{"formula": "In1 Si2 Y2", "sg": "P4/mbm, no. 127", "xc": "ML-DFT (r2SCAN)", "reflectance at the dip [%]": 50}
{"formula": "Sc2ZnFe3", "sg": "P63/mmc", "xc": "ML-DFT (r2SCAN)", "reflectance at the dip [%]": 49}